Output of a DFT surrogate for materials that may not exist (not simulated directly).

When amorphous As32Ge26Se42 is calculated with ML-r2SCAN+D3 (remark: a learned potential made the glass), the predicted bandgap without tail states is 1.45 eV.
We ran ML-DFT-HSE06 on non-crystalline (SiO<sub>2</sub>)<sub>0.775</sub>(Al<sub>2</sub>O<sub>3</sub>)<sub>0.156</sub>(MgO)<sub>0.069</sub> (remark: a learned potential made the glass) and found that its predicted band gap including tail states is 5.84 eV.
We ran ML-DFT-r2SCAN on non-crystalline (SiO<sub>2</sub>)<sub>0.925</sub>(Li<sub>2</sub>O)<sub>0.075</sub> (remark: a learned potential made the glass) and found that its predicted band gap including tail states is 4.76 eV.
When amorphous Si41Ga11S48 is calculated with ML-r2SCAN+D3 (remark: a learned potential made the glass), the predicted bandgap without tail states is 1.98 eV.